| formula | symmetry | functional | ε<sub>elec</sub> from r2SCAN |
|---|---|---|---|
| monoclinic LiTl<sub>2</sub>Ba(BO<sub>3</sub>)<sub>3</sub> | P2<sub>1</sub> | ML-r2SCAN | 3.79 |